C₁₀H₁₂Br₂N₂ [P2₁/c, no. 14]
functional: ML-r2SCAN+rVV10
splitting between the lowest and second-lowest conduction bands: 0.0 eV

BiSbSe3 [Pnma]
functional: ML-r2SCAN+rVV10
predicted hydrostatic deformation potential of the gap (dE_g/dlnV): 1.6 eV

SnCuLi₂S₄ [I4̄, no. 82]
functional: ML-r2SCAN meta-GGA
remark: probably metallic, and in good metals electrons carry most of the heat
κph,min: 0.66 W m⁻¹ K⁻¹

Co₅GaAl₅Mn₇ [Cmme, no. 67]
functional: ML-r2SCAN meta-GGA
universal anisotropy factor AU: 1.1

Rh₂AgGa₄Sr [Pmmn, no. 59]
functional: ML-r2SCAN meta-GGA
(ρλ)_max (worst transport axis): 34 ×10⁻¹⁶ Ω m²

AgNi₂La₄ [Cmcm, no. 63]
functional: ML-r2SCAN meta-GGA
longitudinal wave velocity: 2.9 km s⁻¹

BiHg₁₂Zn₁₈Mg₂₄As₂ [P1̄, no. 2]
functional: ML-r2SCAN meta-GGA
vibrational free energy at 50 K: 23 meV atom⁻¹

Ti4GaC2 [Cmcm]
functional: ML-DFT (PBEsol)
density: 5.3 g/cm³

MnAgPtRh [R3m, no. 160]
functional: ML-r2SCAN meta-GGA
cohesive energy including spin-orbit coupling: 4.4 eV atom⁻¹

Ca3CoNi3Te2 [C2/m]
functional: ML-r2SCAN+rVV10
modulus of the electron spin polarization P(EF): 0 %

In₁₀Te₄I₃Br₃O₂₀ [I4̄, no. 82]
functional: ML-r2SCAN shifted to the HSE06 gap
predicted absorption onset relative to the band gap: 0.18 eV

Ga₆TlMn₃Nd₃K₂S₂₁ [P6₃, no. 173]
functional: ML-r2SCAN meta-GGA
mass-specific isochoric heat capacity at 298 K: 0.41 J/g·K